Estimated by a model fitted to DFT

α-SnO (space group P4/nmm), P substituting for O with substitutional Ga on the Sn site as its nearest neighbour | ML-HSE06 | binding energy (positive if they attract) (Ga_Sn(+1) + P_O(-1) → Ga_Sn–P_O(0)) 0.78 eV
anatase TiO2 (space group I41/amd), Ga substituting for Ti directly beside Zn on the Ti sublattice | ML-predicted HSE06 | equilibrium binding energy at the conduction band's bottom -0.11 eV
monoclinic ZrO2, S_O substitutional defect and the I-on-O substitution on neighbouring sites | ML-HSE06 | Fermi-level-dependent binding energy at the host's own trapped hole's level -1.33 eV
BN (space group F-43m), As_N substitutional defect and K substituting for B on neighbouring sites | ML-HSE06 | binding energy (attraction positive) for As_N(0) + K_B(-2) → As_N–K_B(-2) -0.04 eV
4H-SiC, one Be atom in an interstitial position as a nearest neighbour of Sr occupying one Si site | estimated HSE06 | pair binding energy (Sr_Si(-2) + Be_i(+2) → Sr_Si–Be_i(0)) 3.38 eV
monoclinic HfO2, V_Hf defect immediately neighbouring the N interstitial | ML-estimated HSE06 | stabilization energy of the pair in v_Hf(-4) + N_i(-3) → v_Hf–N_i(-7) -1.14 eV
monoclinic Ga2O3, fluorine substituting for oxygen paired with interstitial lithium | ML-predicted HSE06 | binding energy (positive if they attract) (F_O(+1) + Li_i(+1) → F_O–Li_i(+2)) -0.39 eV
wurtzite GaN, Ge on the Ga site paired with a Hf_Ga substitution | ML-estimated HSE06 | energy lowering upon pairing, Ge_Ga(+1) + Hf_Ga(+1) + 2 e⁻ → Ge_Ga–Hf_Ga(0) -0.43 eV
Hf0.5Zr0.5O2 in hafnia's polar orthorhombic form, with Hf and Zr in alternate (001) planes, Sc_Hf substitutional defect directly beside a single Cu interstitial | surrogate HSE06 | energy gain upon Sc_Hf(0) + Cu_i(+2) → Sc_Hf–Cu_i(+2) 0.72 eV
CaF2 (space group Fm-3m), Ga on Ca's site next to interstitial K | ML-estimated HSE06 | binding energy (positive if they attract) (Fermi level at the conduction band's bottom) 1.83 eV
fluorite CeO2, C on Ce's site next to a vacancy of O | ML-HSE06 | binding energy (positive if they attract) (C_Ce(0) + v_O(+2) → C_Ce–v_O(+2)) 0.99 eV
beta-Si3N4, Mg occupying one Si site immediately neighbouring N at an interstitial site | ML-estimated HSE06 | binding energy for E_F pinned at mid-gap 0.5 eV
wurtzite AlN, As_N substitutional defect next to substitutional B on the Al site | surrogate HSE06 | binding energy (positive if they attract) (As_N(+1) + B_Al(0) → As_N–B_Al(+1)) 1.4 eV
crystalline InGaZnO4, with Ga and Zn ordered in rows, Mg_Zn-Fe_i pair | surrogate HSE06 | binding energy for Mg_Zn(0) + Fe_i(+3) → Mg_Zn–Fe_i(+3) -0.02 eV
c-BAs, C_As-S_As pair | surrogate HSE06 | pair binding energy (C_As(-1) + S_As(+1) → C_As–S_As(0)) 0.6 eV
wurtzite ZnO (space group P63mc), Sc in place of one Zn atom beside substitutional Re on the Zn sublattice | ML-estimated HSE06 | binding energy (positive if they attract) (Re_Zn(+1) + Sc_Zn(+1) → Re_Zn–Sc_Zn(+2)) -0.35 eV